Estimates, from a fitted model

ML-estimated thermal conductivity [W/(m K)]:
AgSe is 2.35
As4Ca3Ga2 is 2.01
Ca6GaP2Sb3 is 1.27
Cu3NbO3.96Se0.04 [No. 215] is 1.73
CoSb1.75O0.25 is 2.61
AsMn4O7 is 3.44
Br2C20F28Mg is 1.59
Ga5In3O12 is 11.0
Gd2O11Se3Si is 1.84
Mg0.74Cu0.26Ti2O5 is 3.55
BiCu3Se4 is 4.34
EuS2 is 2.52
CsBa2Cl5 is 0.80
YSbCo is 2.45
Zr0.85Ti0.15RhSb is 7.5
Os0.59Ru0.41AsS is 10.6
AuNbSb [F-43m] is 8.1
BaIn2Se6Sn is 0.52
Yb1.4Sc0.6Ge2O7 is 3.51
Er2Mg3O12Si3 is 3.64
Mg3ZnS4 is 6.1
Ce3Ga0.03In0.97O0.87 is 6.8
Cs3Bi2I6Br3 is 0.201
CsLaS4Si is 0.92
LiClO3 is 1.71
Ge2Nd2O7 [No. 76] is 1.93
GePdSe is 3.55
GaAsRh is 7.2
Eu2Mn2Se12Ti3 is 1.00
Al0.93Sn0.07 is 89
SSi is 10.3
Cu3NbS2.97Se1.03 is 2.97